crystal  functional  remark  ΔE_form [eV per atom]
a-Si₀.₅₃Co₀.₂₈H₀.₁₂O₀.₀₇ (ρ = 2.462 g/cm³)  ML-r2SCAN+rVV10  a learned potential made the glass  -0.23
amorphous zinc tin indium oxide (Zn₀.₈₃Sn₀.₁₃In₀.₀₄O₁.₁₅)  ML-r2SCAN+rVV10  a learned potential made the glass  -1.59
a-Te₀.₄₄Bi₀.₄₃Zr₀.₁₃O₁.₇₈  ML-r2SCAN+rVV10  a learned potential made the glass  -1.57
amorphous Fe96Al4  ML-r2SCAN  a learned potential made the glass  0.09
a-B₀.₄₇W₀.₄₆Hf₀.₀₇  ML-r2SCAN  a learned potential made the glass  -0.06
a-Al₀.₈₁Li₀.₁₄Si₀.₀₅Ox  ML-r2SCAN+rVV10  a learned potential made the glass  -3.14
a-Mg₀.₇₅Al₀.₂₅O₁.₁₂  ML-r2SCAN+rVV10  a learned potential made the glass  -2.97
a-Te₀.₄₃Ge₀.₄₁In₀.₁₆  ML-r2SCAN+rVV10  a learned potential made the glass  -0.02
amorphous germanium aluminum boron oxynitride (Ge₀.₇₁Al₀.₂₄B₀.₀₅O₀.₄₉N₀.₉₁)  ML-r2SCAN+rVV10  a learned potential made the glass  -1.05
a-Y₀.₇₈Pb₀.₂₂Ox  ML-r2SCAN+rVV10  a learned potential made the glass  -3.29
SnO2-Bi2O3-Ga2O3-Al2O3 glass (17 mol% Bi2O3, 16.3 mol% Ga2O3 and 8.5 mol% Al2O3, balance SnO2)  ML-r2SCAN+rVV10  a learned potential made the glass  -1.91
amorphous Ti71Si29 oxynitride with 50% N  ML-r2SCAN+rVV10  a learned potential made the glass  -2.25
amorphous Zr35Mo33La32 oxynitride with 40% N  ML-r2SCAN+rVV10  a learned potential made the glass  -2.55
a-Te₀.₄Ge₀.₃₆Ga₀.₁₆Sb₀.₀₈  ML-r2SCAN+rVV10  a learned potential made the glass  -0.02
a-Se₀.₄₅Ge₀.₃₈Sb₀.₁₇  ML-r2SCAN+rVV10  a learned potential made the glass  -0.09
a-Al₀.₅₅Ti₀.₃₄Bi₀.₁₁O₁.₆₇  ML-r2SCAN+rVV10  a learned potential made the glass  -3.06
amorphous hafnium aluminum silicon zirconium oxynitride (Hf₀.₄₇Al₀.₃₉Si₀.₀₉Zr₀.₀₅O₁.₃₃₅N₀.₃₁₃)  ML-r2SCAN+rVV10  a learned potential made the glass  -3.06
amorphous Mo78Zn22 oxide  ML-r2SCAN+rVV10  a learned potential made the glass  -2.20
a-Zr₀.₆₅Al₀.₂₂Hf₀.₁₃O₁.₈₉  ML-r2SCAN+rVV10  a learned potential made the glass  -3.58
Fe₀.₇₉B₀.₁₇Hf₀.₀₄ amorphous alloy  ML-r2SCAN  a learned potential made the glass  0.03
amorphous Ca65Zr30Ta5 oxide  ML-r2SCAN+rVV10  a learned potential made the glass  -3.34
amorphous Hf59Ba36Fe5 oxide  ML-r2SCAN+rVV10  a learned potential made the glass  -3.53
a-Sb₀.₃Ge₀.₂₉Te₀.₂₅Se₀.₁₆  ML-r2SCAN+rVV10  a learned potential made the glass  0.03
a-Si₀.₅₉Ti₀.₃₂La₀.₀₉O₁.₉₆  ML-r2SCAN+rVV10  a learned potential made the glass  -3.13
amorphous Co69Si12B19  ML-r2SCAN  a learned potential made the glass  -0.05
Co₀.₇₄Ta₀.₁₉Hf₀.₀₇ amorphous alloy  ML-r2SCAN  a learned potential made the glass  0.02
amorphous As45Ge15Te40  ML-r2SCAN+rVV10  a learned potential made the glass  0.10
amorphous Si31As7Se62  ML-r2SCAN+rVV10  a learned potential made the glass  -0.34
a-Ti₀.₅₅Pb₀.₃₂Ta₀.₁₃O₁.₇₄  ML-r2SCAN+rVV10  a learned potential made the glass  -2.82
a-Te₀.₈₅Si₀.₁₅  ML-r2SCAN+rVV10  a learned potential made the glass  0.08
a-Al₀.₃₆Si₀.₃₃Zr₀.₃₁O₁.₈₂  ML-r2SCAN+rVV10  a learned potential made the glass  -3.24
a-Sb₀.₅₂Se₀.₃₆Ge₀.₀₈S₀.₀₄  ML-r2SCAN+rVV10  a learned potential made the glass  -0.06